Estimated by a model fitted to DFT

Q: What does ML-estimated r²SCAN+rVV10 give for cubic Bi4Si3O12(110)/tetragonal ZrO2(100)?
A: The work of separation W_sep is 1.41 J m-2.

Task: estimate the ML-estimated r²SCAN+rVV10 result for hexagonal Ti2GaC(0001)/SiC(110) (F-43m) (remark: this method failed a lab check: work of separation).
Answer: work of separation W_sep 4.5 J m-2

Task: estimate the ML-estimated r²SCAN+rVV10 result for hexagonal NbB2(10-11)/orthorhombic CaCl2(010) (remark: this method failed a lab check: work of separation).
Answer: work of separation W_sep 0.64 J m-2

Q: What does ML-estimated r²SCAN+rVV10 give for cubic FeNi3(111)/SiO2(101) (P4_12_12) (remark: this method failed a lab check: work of separation)?
A: The work of separation W_sep is 2.01 J m-2.

Q: What does ML-estimated r²SCAN+rVV10 give for Fm-3m TaC(100) on P212121 GeF2(100) (remark: this method failed a lab check: work of separation)?
A: The work of separation W_sep is 0.87 J m-2.

Task: estimate the ML-estimated r²SCAN+rVV10 result for orthorhombic ZrTe5(010)/tetragonal Ti5Si4(100).
Answer: work of separation W_sep 1.42 J m-2

Q: What does ML-estimated r²SCAN+rVV10 give for I4/mcm W5Si3(110) on Fd-3m LaRu2(111)?
A: The work of separation W_sep is 3.21 J m-2.

Q: What does ML-estimated r²SCAN+rVV10 give for orthorhombic ZrSi(010)/hexagonal Nb3Te4(10-10)?
A: The work of separation W_sep is 1.5 J m-2.

Task: estimate the ML-estimated r²SCAN+rVV10 result for hexagonal MgB2(10-11)/tetragonal PbTiO3(100) (remark: this method failed a lab check: work of separation).
Answer: work of separation W_sep 1.76 J m-2

Task: estimate the ML-estimated r²SCAN+rVV10 result for orthorhombic IrGe(011)/rhombohedral Bi3Se4(0001).
Answer: work of separation W_sep 1.12 J m-2

Task: estimate the ML-estimated r²SCAN+rVV10 result for cubic DyH2(110)/cubic CaS(100) (remark: this method failed a lab check: work of separation).
Answer: work of separation W_sep 0.55 J m-2

Task: estimate the ML-estimated r²SCAN+rVV10 result for Pnma PtGe(001) on Pa-3 RuS2(100) (remark: this method failed a lab check: work of separation).
Answer: work of separation W_sep 1.62 J m-2

Q: What does ML-estimated r²SCAN+rVV10 give for cubic Nb3Al2C(110)/rhombohedral RbErS2(0001) (remark: this method failed a lab check: work of separation)?
A: The work of separation W_sep is 0.41 J m-2.

Q: What does ML-estimated r²SCAN+rVV10 give for tetragonal Pd4S(100)/tetragonal MoO2(101)?
A: The work of separation W_sep is 2.36 J m-2.

Task: estimate the ML-estimated r²SCAN+rVV10 result for orthorhombic PtGe2(110)/cubic PbS(100) (remark: this method failed a lab check: work of separation).
Answer: work of separation W_sep 0.59 J m-2

Task: estimate the ML-estimated r²SCAN+rVV10 result for La(001) on WSi2(110) (molybdenum disilicide structure) (remark: this method has passed no lab check, and failed one on pairs that react).
Answer: work of separation W_sep 2.71 J m-2